Task: estimate the ML-r²SCAN result for TaPa3Sc9Zr3(001) surface (#1).
Answer: surface energy 1.4 J/m2

Q: What does ML-r²SCAN give for a solid solution of nickel in ruthenium at a temperature of 600 K?
A: The free energy of segregation to grain boundaries is -0.4 eV.

Q: What does ML-HSEsol give for ZnHgTe2 (#122)?
A: The formation energy is -0.4 eV/atom.

Q: What does ML-DD-r2SCANH with spin-orbit coupling give for Sn4SiSe6 (Cc)?
A: The predicted band gap is 1.5 eV.

Task: estimate the ML-HSE06 result for Li vacancy in LiSiBO4 (I-4) (remark: further charges may be stable).
Answer: transition level above valence band (0/-1) 1.1 eV

Task: estimate the ML-HSE06 result for FrMnF4·2H2O (#15).
Answer: electronic permittivity 2.2

Task: estimate the ML-r²SCAN result for a Ta3Pb/amorphous Al2O3 gate stack (remark: a learned potential made the glass; this method failed a lab check).
Answer: effective work function 4.3 eV

Q: What does ML-r2SCAN and HSE06 give for ZnBi2B2O7 (#44)?
A: The electronic permittivity is 4.2.

Q: What does ML-HSE06 with spin-orbit coupling where it matters, over all directions give for In3SbSe6 (#2)?
A: The electron effective mass is 0.4 m_e.

Q: What does ML-r²SCAN give for GaIrFeTi (#216) (remark: without LO-TO splitting)?
A: The highest zone-center phonon is 269 cm-1.

Q: What does ML-r2SCAN+rVV10 give for amorphous Si77P14Ca9 oxide (remark: a learned potential made the glass)?
A: The formation energy is -2.9 eV/atom.

Q: What does ML-r2SCAN with hybrid band edges give for amorphous Y0.8Si0.2O1.6/InP (remark: a learned potential made the glass; this method failed a lab check)?
A: The electron barrier is 2.8 eV.

Q: What does ML-r²SCAN give for ZrAl8Co3Si2Os4 (Cm)?
A: The formation energy is -0.5 eV/atom.

Q: What does ML-r2SCAN+rVV10 give for Cd5MgCs4Te2S6 (#4)?
A: The predicted band gap is 2.3 eV.

Q: What does ML-r²SCAN give for AgIn5Se8 (C2)?
A: The electron effective mass is 0.13 m_e.

Task: estimate the ML-r2SCAN with hybrid band edges result for amorphous Si0.6Ti0.4O1.6/GaN (remark: a learned potential made the glass; this method failed a lab check).
Answer: electron barrier 2.0 eV

Q: What does ML-r²SCAN give for the AlSb(110)/YRh5 interface?
A: The interface energy is -1.2 J/m².

Task: estimate the ML-r²SCAN result for melt-quenched amorphous CoNbNiB (atomic ratio Co:Nb:Ni:B = 42:24:16:18) (remark: a learned potential made the glass; the modulus is about 15% above a fully relaxed glass's).
Answer: Young's modulus 172 GPa

Q: What does ML-HSE06 give for Cl_O in C-type Lu2Si2O7 (remark: further charges may be stable)?
A: The transition level above valence band (+1/0) is 5.6 eV.

Task: estimate the ML-r²SCAN result for CeSrCs2O4 (#2) (calculated at 300 K).
Answer: isotopically pure lattice thermal conductivity 2.1 W/(m K)

Task: estimate the ML-r2SCAN+rVV10 result for Cu3AuGa4Se8 (P1).
Answer: shear modulus 27 GPa

Task: estimate the ML-r2SCAN+rVV10 result for amorphous Mo60Al30Hf10 oxynitride with 28% N (remark: a learned potential made the glass).
Answer: formation energy -2.2 eV/atom

Task: estimate the ML-r²SCAN result for Y13Tm3O24 (#1).
Answer: hole mass 6 m_e

Q: What does ML-r2SCAN+D3 give for glassy GeSiAs (atomic ratio Ge:Si:As = 18:72:10) (remark: a learned potential made the glass)?
A: The formation energy is -0.4 eV/atom.

Task: estimate the ML-r2SCAN+rVV10 result for the (110) surface of Bi5KTe4 (I4/mmm).
Answer: work function 3.9 eV

Task: estimate the ML-r²SCAN result for Ir4NiSc2Si3(112) surface (#115).
Answer: surface energy 1.9 J/m2

Task: estimate the ML-r²SCAN result for a largely disordered RuMg/amorphous Al2O3 gate stack (remark: a learned potential made the glass).
Answer: unrelaxed work of separation 3.4 J/m²

Task: estimate the ML-r²SCAN result for Zr3SiC2 (#194).
Answer: shear modulus 123 GPa

Task: estimate the ML-r2SCAN+rVV10 result for neutral V_Mg in MgBr2 (#142) (Mg-rich).
Answer: formation energy 7.1 eV

Task: estimate the ML-r²SCAN result for Ga2CdS4 (#8).
Answer: predicted band gap 1.7 eV

Q: What does ML-r2SCAN+rVV10 with HSE06 band edges give for P63/mmc WS2(0001) covered by Cm B4C(010)?
A: The valence offset (film less substrate) is -0.7 eV.

Task: estimate the ML-r2SCAN+rVV10 result for the Fd-3m C(100)/I4/mmm CaO2(001) interface, coincidence cell 2 (remark: this method failed a lab check).
Answer: work of separation 2.0 J/m²